Estimated by a model fitted to DFT

Within ML-r²SCAN+rVV10, a film of CoSn2(110) on SrHg(100) is found to have a work of separation of 2 J/m².
Within ML-r²SCAN+rVV10, CuAu(101) on top of anti-anatase-type Mo2N(001) (remark: this method has passed no lab check, and failed one on pairs that react) is found to have a work of separation of 2.8 J/m².
CuAu(101) on top of Ta-terminated TaN(0001) (tungsten carbide type) was studied in ML-r²SCAN+rVV10 (remark: this method has passed no lab check, and failed one on pairs that react), where its work of separation equals 4.3 J/m².
a film of LuS(100) on Zr2Si(101) was studied in ML-r²SCAN+rVV10, where its work of separation equals 1.8 J/m².
a film of SmRh(111) on ZrRu(100) was studied in ML-r²SCAN+rVV10, where its work of separation equals 4 J/m².
a film of PdS2(001) on LiF(100) was studied in ML-r²SCAN+rVV10, where its work of separation equals 0.3 J/m².
P6/mmm ScB2(0001) on P-3m1 Ge2As2Te5(0001) was studied in ML-r²SCAN+rVV10 (remark: this method failed a lab check: work of separation), where its work of separation equals 2 J/m².
a film of ScVO4(101) on InSb(110) was studied in ML-r²SCAN+rVV10, where its work of separation equals 0.5 J/m².
Within ML-r²SCAN+rVV10, a film of Sr4P2O(001) on Cu2ZnSnS4(100) is found to have a work of separation of 1 J/m².
a film of Au(100) on Ba2BiSbO6(10-14) was studied in ML-r²SCAN+rVV10 (remark: this method failed a lab check: work of separation), where its work of separation equals 0.8 J/m².
a film of ScPt3(110) on Li2Te(110) was studied in ML-r²SCAN+rVV10 (remark: this method failed a lab check: work of separation), where its work of separation equals 1.8 J/m².
Cu(111) on top of FeB-type TiB(210) was studied in ML-r²SCAN+rVV10 (remark: this method has passed no lab check, and failed one on pairs that react), where its work of separation equals 3.4 J/m².